Surrogate-model predictions

| compound | space group | case | theory | result |
|---|---|---|---|---|
| SiGe, ordered as zinc blende (the real alloy is random) | - | Li at an interstitial site directly beside a single Ba atom replacing Ge | ML-predicted HSE06 | complex binding energy with E_F at mid-gap 0.64 eV |
| alpha-quartz SiO2 | P3221 | nearest-neighbour pair of one Fe atom in an interstitial position and the Li_Si substitutional defect | ML-predicted HSE06 | complex binding energy with E_F at the valence band's top 1.33 eV |
| Ge-I | - | Te_Ge substitution next to a Cu_i interstitial | estimated HSE06 | binding energy of the neutral pair 0.01 eV |
| wurtzite AlN | - | Zn_Al-Na_i pair | estimated HSE06 | binding energy in the neutral charge state 5.56 eV |